Note: every value here is a machine-learned estimate of the named method's result; none was calculated or measured. Some random noise has been added.

In this work, the attachment energy (one extra neutral interstitial joining a neutral cluster, positive if bound) for the H interstitial held at the Si4V cluster in germanium at the ML-estimated HSE06 level is 1.7 eV.
System: substitutional W on the Ge site in the first coordination shell of a substitutional Pt atom in Ge (Fd-3m); functional: ML-estimated HSE06; binding energy (cost of moving the two defects far apart, all species neutral): 0.87 eV.
The entry for an extra Pt atom between lattice sites held at a vacant site bordered by four Mg in substitutional positions in silicon records the ML-estimated HSE06 trap binding energy (last interstitial only, all species neutral, positive if trapped) as 2.79 eV.
Our ML-estimated HSE06 estimate of the stepwise interstitial binding energy for the defect in Ge made by adding the Zr interstitial to a monovacancy with three Sb substituted in its first shell (remark: all defects neutral) is 1.91 eV.
In the ML-estimated HSE06 description of the C interstitial trapped by the vacancy-centred C2V cluster in germanium, the trap binding energy (last interstitial only, all species neutral, positive if trapped) is 5.4 eV.
According to ML-estimated HSE06, the binding energy (cost of moving the two defects far apart, all species neutral) for the nearest-neighbour pair of N at a site normally held by Ge and interstitial vanadium in SiGe, ordered as zinc blende (the real alloy is random) equals about 2.61 eV.
The neutral-pair binding energy (positive when the pair is more stable than its separate neutral parts) obtained with ML-estimated HSE06 for the nearest-neighbour pair of one Cr atom in place of a host Ge atom and the S_i defect in SiGe is 1.5 eV.
The ML-estimated HSE06 result for the pair binding strength (energy by which the neutral pair lies below its separate neutral constituents) of the nearest-neighbour configuration of one C atom in an interstitial position and one Mn atom in an interstitial position in silicon is 1.54 eV.
The ML-estimated HSE06 neutral complex binding energy for Mg at a site normally held by Ge and the Bi_Ge substitutional defect on neighbouring sites in SiGe, ordered as zinc blende (the real alloy is random) is 1.30 eV.
Going by ML-estimated HSE06, the neutral binding energy (referenced to the two isolated neutral defects, positive if pairing is favoured) for the nearest-neighbour configuration of one Y atom in place of a host Ge atom and the Au_Ge substitutional defect in SiGe (F-43m) should be about 1.0 eV.
For a pair of adjacent defects in Ge comprising W at a site normally held by Ge and C on the Ge sublattice, the ML-estimated HSE06 association energy (energy released on pairing, with all species neutral) is 1.2 eV.
If ML-estimated HSE06 is used for Ni at an interstitial site in the first coordination shell of substitutional Li on the Si site in Si, the resulting pair binding energy (energy of the isolated neutral defects minus that of the neutral pair) is about 2.3 eV.
Q: What is the ML-estimated HSE06 cumulative binding energy for the dopant-decorated vacancy GeS2V in Si (Fd-3m) (remark: all defects neutral)? A: 5.92 eV.
At the ML-estimated HSE06 level, the sequential binding energy (energy with which the preformed neutral cluster holds one further neutral interstitial) for the defect in germanium made by adding an extra Au atom between lattice sites to a dopant-vacancy complex of composition Si3V is about 5.3 eV.
